Estimates from a network trained on simulations for materials that may not exist (not calculations).

Q: What does ML-r2SCAN+rVV10 give for 1L ZrSe2 on a TiC (100) electrode?
A: The W_ad (unrelaxed) is 0.5 J m⁻².

Q: What does ML-r2SCAN+rVV10 with HSE06 band edges give for MoSe2 (0001) deposited on PrScO3 (101) (remark: 4f levels left out)?
A: The valence-band edge of MoSe2 above that of PrScO3 is 0.7 eV.

Task: estimate the ML-r2SCAN+rVV10 result for amorphous Hf0.59Si0.38Zr0.03O2 (remark: a learned potential made the glass).
Answer: density (d) 6.4 g/cm3

Task: estimate the ML-r2SCAN+rVV10 with HSE06 band edges result for Fm-3m Au(111) on Fm-3m GeTe(100) (remark: this method failed a lab check).
Answer: φ_Bn 0.4 eV

Task: estimate the ML-r2SCAN+rVV10 result for a PtTi3Zn2(10-10) slab (space group P-3m1, #164).
Answer: γ_surf 2.1 J m⁻²

Task: estimate the ML-r2SCAN+rVV10 result for Cu2K2SSe3V (space group P21/c, #14) (temperature: 300).
Answer: lattice contribution to the thermal conductivity at 300 K (directional average, single isotope per element, r2SCAN + BTE) 0.6 W m⁻¹ K⁻¹

Q: What does ML-r2SCAN with HSE06 band edges give for Co on Al's site in CaAlSiO4F (space group C2/c) (remark: further charges may be stable)?
A: The ε(+/0) − E_v is 1.1 eV.

Task: estimate the ML-DFT-HSE06 result for Cl7Fe2Fr (space group P1, #1).
Answer: high-frequency dielectric constant 3.0

Task: estimate the ML-r2SCAN and HSE06 result for HoO2Rb (space group R-3m, #166).
Answer: static dielectric constant ε_0 14

Q: What does ML-DFT-r2SCAN give for O5Sr3Ti (space group I4/mcm, #140)?
A: The high-frequency dielectric constant ε_∞ (r2SCAN) is 3.6.

Task: estimate the ML-DFT-r2SCAN result for V5Au (space group Cmmm).
Answer: bare plasma frequency ω_pl 3.2 eV

Task: estimate the ML-DFT-r2SCAN result for Er2SSe2 (space group P-3m1, #164).
Answer: high-frequency dielectric constant 6.5